Surrogate-model predictions

{"formula": "GaAs", "sg": "F-43m", "case": "interstitial Si diffusion, zinc-blende, charge +4", "xc": "surrogate HSE06", "migration enthalpy [eV]": 1.77}
{"formula": "rutile TiO2", "case": "mobile interstitial Ta, q = +5", "xc": "ML-HSE06", "rate-limiting migration barrier [eV]": 1.36}
{"formula": "bixbyite In2O3", "case": "diffusing Ga interstitials in the +3 charge state", "xc": "surrogate r2SCAN", "migration barrier [eV]": 1.03}
{"formula": "InGaAs2", "sg": "P-4m2", "case": "migration of interstitial Si, ordered zinc-blende, charge -2", "xc": "estimated HSE06", "hopping barrier for long-range diffusion [eV]": 0.82}
{"formula": "YF3", "case": "mobile interstitial Zr [+4], orthorhombic", "xc": "ML-predicted r2SCAN", "migration barrier [eV]": 2.32}
{"formula": "tetragonal ZrO2", "case": "Mn interstitial in the +3 charge state", "xc": "ML-HSE06", "migration enthalpy [eV]": 1.72}
{"formula": "ZnS", "sg": "F-43m", "case": "Pd(i)(0), zinc-blende", "xc": "ML-r2SCAN", "kinetic barrier to long-range diffusion [eV]": 0.63}
{"formula": "ZnO", "sg": "P63mc", "case": "vanadium migration by the interstitial mechanism, wurtzite, charge +5", "xc": "surrogate DFT (r2SCAN)", "migration barrier [eV]": 1.65}
{"formula": "LiTaO3", "case": "interstitial Al atom in the +1 charge state, rhombohedral", "xc": "surrogate r2SCAN", "migration barrier [eV]": 1.55}
{"formula": "HfO2", "sg": "P21/c", "case": "-6 state of Cd(Hf) diffusing via V(Hf), monoclinic", "xc": "estimated HSE06", "energy barrier for diffusion (excluding formation) [eV]": 2.46}
{"formula": "SnO", "sg": "P4/nmm", "case": "vanadium migration by the interstitial mechanism, tetragonal, charge +2", "xc": "ML-predicted r2SCAN", "migration barrier [eV]": 0.98}
{"formula": "AlAs", "case": "interstitially diffusing W carrying total charge +1, zinc-blende", "xc": "ML-predicted HSE06", "activation energy for migration [eV]": 1.59}
{"formula": "ZnTe", "case": "H(i)(+1), zinc-blende", "xc": "estimated r2SCAN", "migration enthalpy [eV]": 0.48}
{"formula": "SiC", "sg": "F-43m", "case": "F migration by the interstitial mechanism, 3C, charge +1", "xc": "ML-HSE06", "energy barrier for diffusion (excluding formation) [eV]": 2.73}
{"formula": "BeO", "case": "W on the Be site paired with a Be vacancy [+2], wurtzite", "xc": "ML-predicted HSE06", "kinetic barrier to long-range diffusion [eV]": 3.29}
{"formula": "cuprite Cu2O", "case": "interstitially diffusing Fe, q = +3", "xc": "estimated HSE06", "migration barrier [eV]": 0.41}
{"formula": "CdTe", "sg": "F-43m", "case": "interstitial Sn diffusion, zinc-blende, charge +1", "xc": "surrogate r2SCAN", "kinetic barrier to long-range diffusion [eV]": 0.73}
{"formula": "Si2N2O", "sg": "Cmc21", "case": "interstitial S diffusion, orthorhombic, charge +2", "xc": "ML-HSE06", "migration barrier [eV]": 0.93}
{"formula": "LaAlO3", "sg": "R-3c", "case": "W migration by the interstitial mechanism, rhombohedral, charge 0", "xc": "ML-r2SCAN", "long-range migration barrier [eV]": 1.51}
{"formula": "ZnSe", "case": "Nb atom at an interstitial site in the +2 charge state, zinc-blende", "xc": "ML-estimated HSE06", "migration energy [eV]": 1.45}
{"formula": "BAs", "sg": "F-43m", "case": "diffusing Zr interstitials with charge +1, zinc-blende", "xc": "ML-estimated r2SCAN", "activation energy for migration [eV]": 2.87}
{"formula": "Y2O3", "sg": "Ia-3", "case": "Zn migration by the vacancy mechanism, bixbyite, on Y's site, paired with a vacancy of Y, charge -3", "xc": "ML-estimated r2SCAN", "activation energy for migration [eV]": 2.39}
{"formula": "HfSiO4", "sg": "I41/amd", "case": "interstitial Fe [+2], zircon-type", "xc": "estimated HSE06", "migration enthalpy [eV]": 0.57}
{"formula": "bcc Nb", "case": "Na_Nb bound to a nearest-neighbour Nb vacancy", "xc": "estimated r2SCAN", "migration barrier [eV]": 1.15}
{"formula": "GeO2", "sg": "P42/mnm", "case": "mobile interstitial Mn [+2], rutile", "xc": "ML-estimated r2SCAN", "migration energy [eV]": 0.44}
{"formula": "CaF2", "case": "mobile interstitial As, q = +3, fluorite-type", "xc": "ML-r2SCAN", "diffusion barrier [eV]": 1.9}
{"formula": "GaSb", "sg": "F-43m", "case": "migration of interstitial Ar, zinc-blende, charge 0", "xc": "ML-predicted r2SCAN", "kinetic barrier to long-range diffusion [eV]": 0.98}
{"formula": "Ge", "sg": "Fd-3m", "case": "Hf migration by the interstitial mechanism, diamond-cubic, charge +2", "xc": "ML-estimated r2SCAN", "long-range migration barrier [eV]": 1.53}
{"formula": "TaN", "sg": "P-6m2", "case": "La migration by the vacancy mechanism, WC-type, on N's site, paired with a vacancy of N", "xc": "estimated r2SCAN", "diffusion barrier [eV]": 4.82}
{"formula": "bulk 2H-MoS2", "case": "Cl interstitial in the -1 charge state", "xc": "estimated r2SCAN", "migration barrier [eV]": 0.9}
{"formula": "SiO2", "sg": "P3221", "case": "+2 state of interstitially diffusing Ba, α-quartz", "xc": "ML-predicted r2SCAN", "migration barrier [eV]": 0.46}
{"formula": "MgO", "sg": "Fm-3m", "case": "interstitial Pt diffusion, rock-salt, charge +2", "xc": "estimated HSE06", "hopping barrier for long-range diffusion [eV]": 1.25}